Predictions of a model fitted to DFT for possibly hypothetical materials:

calcium zinc nitride (Ca₂ZnN₂) in I4/mmm, #139, H in an interstitial position (Hᵢ), in the growth limit that most favours this defect by ML-r2SCAN with HSE06 band edges (remark: further charges may be stable) => defect formation energy E^f for a mid-gap Fermi level 0.52 eV
TaPtTe3 in R-3m by ML-r2SCAN+rVV10 => predicted band gap Eg 0.00 eV
Zn11InFe in C2/m by ML-r2SCAN meta-GGA => Drude plasma energy ħΩ_p 4.10 eV
Sn2(PO4)Cl in P21 by ML-r2SCAN+rVV10 => K0 25.9 GPa
Pt₃Sn(111) on top of tugarinovite-type MoO₂(1̄01) by ML-r2SCAN+rVV10 (remark: this method failed a lab check) => work of separation W_sep 0.99 J/m2
LaTe₂ in bilayer form by ML-r2SCAN+rVV10 (remark: this method failed a lab check) => ideal work of separation 0.358 J/m2
zirconium iron rhodium silicide (ZrFeRhSi₂) in R3m, #160 by ML-r2SCAN meta-GGA => Drude plasma energy ħΩ_p 2.48 eV
scandium hafnium titanium nitride (ScHf₂Ti₃N₆) in C2/m, #12 by ML-r2SCAN meta-GGA => predicted band gap Eg 0.00 eV
Ge₁₄.₈Zn₁₀.₉W₆.₇Ga₂.₈O₆₄.₈ glass by ML-r2SCAN with HSE06's shift (remark: a learned potential made the glass; this method failed a lab check) => predicted optical band gap (Tauc) 4.26 eV
iron cobalt arsenide (Fe₃Co₃As₂) in Pmn2₁, #31, (010) face by an ML model of the study of adsorption in HSE06 (starting from r2SCAN's structures) => adsorption energy E_ads of CO calculated with the HSE06 hybrid functional -1.56 eV
amorphous Co56P23Ni21 by ML-r2SCAN meta-GGA (remark: a learned potential made the glass) => energy of formation ΔEf -0.17 eV per atom
Zn(0001)/monolayer Bi₂Se₃ contact by ML-r2SCAN+rVV10 => ideal work of separation (unrelaxed) 0.45 J/m2